Every entry in this file is a machine-learned estimate of what the listed functional would return, not a calculated or measured result. Some random noise has been added.

Within estimated r²SCAN, the dopant segregation energy (positive if the dopant prefers the semiconductor interior to every interface site) for an interface between Nb₃In (relaxed from COD 1538629) and Si(111) containing substitutional Ga (remark: an idealized interface) comes to about -0.7 eV.
The short answer is that the estimated r²SCAN minimum segregation energy (interface minus semiconductor interior, at the most favourable site) for the Fe interstitial at the interface between Ni₃Sb (relaxed from COD 1537947) and Si(111) (remark: an idealized interface) is -1.84 eV.
The estimated r²SCAN number for the best-site segregation energy (interface minus semiconductor interior) of an interstitial Zn atom at the Si(001) face beneath a layer of Ti₃Au (remark: an idealized interface) is about -1.8 eV.
The estimated r²SCAN data give the segregation energy for the Mo₃Si (A15)/Si(111) heterointerface hosting the Ru_i defect (remark: an idealized interface) as about -1.12 eV.
Our estimated r²SCAN estimate of the segregation energy (best interface site versus semiconductor bulk, negative values favour pile-up) for the Ga_Si substitutional defect at the plane of contact between Nb₃Rh and Si(001) (remark: an idealized interface) is -1.1 eV.
